Estimates for ideal, clean interfaces

Pnma Ru2Si(010) on I-42d CuGaS2(110)
functional: surrogate r²SCAN+rVV10
remark: this method failed a lab check: work of separation
work of separation W_sep: 1.9 J/m2

cubic Nb3Pt(110)/trigonal germanium dioxide (01-11) junction
functional: surrogate r²SCAN+rVV10
remark: this method failed a lab check: work of separation
work of separation W_sep: 3.8 J/m2

hexagonal dysprosium(0001)/rhombohedral KDyS2(10-14) junction
functional: surrogate r²SCAN+rVV10
remark: this method failed a lab check: work of separation
work of separation W_sep: 1.2 J/m2

B27-TiB(001)/hexagonal Mo2GaC(0001) junction
functional: surrogate r²SCAN+rVV10
work of separation W_sep: 5.3 J/m2

Fm-3m ZrO2(111) on P-3m1 CaZn2As2(0001)
functional: surrogate r²SCAN+rVV10
work of separation W_sep: 0.6 J/m2

Cmcm Pd3Te2(010) on I41/amd TiO2(112)
functional: surrogate r²SCAN+rVV10
remark: this method failed a lab check: work of separation
work of separation W_sep: 0.7 J/m2

cubic tantalum nitride (100)/hexagonal terbium(10-11) junction
functional: surrogate r²SCAN+rVV10
work of separation W_sep: 2.8 J/m2

cubic LiZn(111)/tetragonal CoGa3(111) junction
functional: surrogate r²SCAN+rVV10
work of separation W_sep: 1.9 J/m2

fcc rhodium(111)/triclinic Te3SeO8(001) junction
functional: surrogate r²SCAN+rVV10
remark: this method failed a lab check: work of separation
work of separation W_sep: 0.9 J/m2

Fm-3m Ag(110) on P4/nmm AgLaOS(102)
functional: surrogate r²SCAN+rVV10
remark: this method failed a lab check: work of separation
work of separation W_sep: 1.2 J/m2

monoclinic molybdenum dioxide (100)/orthorhombic RbO(011) junction
functional: surrogate r²SCAN+rVV10
remark: this method failed a lab check: work of separation
work of separation W_sep: 0.4 J/m2

P4/mmm FePd(001) on R-3c InF3(10-14)
functional: surrogate r²SCAN+rVV10
remark: this method failed a lab check: work of separation
work of separation W_sep: 2.4 J/m2